Formula; Symmetry; Method; Result
rhombohedral Y₃Mg₂TiS₈; #166; ML-r²SCAN; hydrostatic bulk modulus 69 GPa
CrV5Pt6; Cmmm; ML-r²SCAN; spin polarisation of current -1 %
orthorhombic Lu₂Sr₂O₅; #33; ML-r2SCAN and HSE06; size of hydrostatic d 1.85 pC/N
monoclinic MgScGaTiO₆; #10; ML-r²SCAN; distance to the next conduction band 0.05 eV